The numbers that follow are not calculations or measurements: all are machine-learned estimates of what the specified method would give. Some random noise has been added.

[ML-hybrid DFT (HSE06)] The binding energy (positive if they attract) (between neutral defects) for Fe on Ge's site next to Te on Ge's site in diamond-cubic Ge (Fd-3m) is 1.89 eV.
The table lists the ML-DFT (r2SCAN) relaxed separation energy per unit area for a film of CuAu (101) on LaAlO3 (10-10) with O at a dose of 5.0e14 cm^-2 at the interface (remark: not checked against measurements) as 1.0 J/m2.
Method: ML-hybrid DFT (HSE06); property: pair binding energy (neutral defects, energy released on pairing); structure: the gold-antimony pair (Au_i–Sb_Te) in cubic TeZn; value: 1.1 eV.
Modelling the vacancy–Ta complex (V_O–Ta_i) in rutile (titanium dioxide) with ML-hybrid DFT (HSE06), one finds that the pair binding energy (neutral defects, > 0 is attractive) is -1.02 eV.
For the complex formed by Na at an interstitial site and S at a substitutional site in elemental silicon-I, ML-hybrid DFT (HSE06) gives the binding energy (positive if they attract) (between neutral defects) as 0.7 eV.
According to ML-hybrid DFT (HSE06), the binding energy (positive if they attract) (between neutral defects) for the complex formed by silver at an interstitial site and manganese substituting for germanium (Agᵢ–Mn_Ge) in zincblende GeSi (an ordered alloy) equals 1.6 eV.
We report the ML-DFT (r2SCAN) interfacial segregation energy (energy at the preferred interface site, taking the semiconductor interior as zero) for substitutional In on the Si site at the boundary between Si (110) and a film of YCu5 (remark: an idealized interface) as -1.4 eV.
The ML-DFT (r2SCAN) segregation energy (minimum dopant energy over interface sites minus its energy within the semiconductor) for the Be_Si substitutional defect at the interface between YAu (relaxed from COD 1510318) and Si (110) (remark: an idealized interface) is -1.9 eV.
The ML-DFT (r2SCAN) result for the bulk-to-interface transfer energy (dopant energy at the best interface site minus that in the semiconductor) of an extra F atom between lattice sites at the boundary between Si (001) and a film of Ta2B (relaxed from COD 1511330) (remark: an idealized interface) is about -1.32 eV.
Next is the Co (0001)/SrO-terminated SrTiO3 (001) junction incorporating O at 13.2 atoms per nm² (remark: not checked against measurements), where ML-DFT (r2SCAN) puts the work of separation after relaxation at 0.7 J/m2.
We report the ML-hybrid DFT (HSE06) binding energy of the complex (neutral pair from neutral constituents, energy released on pairing) for the Sc–C complex (Sc<sub>i</sub>–C<sub>i</sub>) in zinc-blende SiGe (ordered alloy) as 2.04 eV.
In this work, the solute segregation energy (energy with the dopant at its preferred interface site less that with it in the semiconductor) for a substitutional Se atom at the junction of Ti (hcp) and Si (110) (remark: an idealized interface) at the ML-DFT (r2SCAN) level is -2.4 eV.
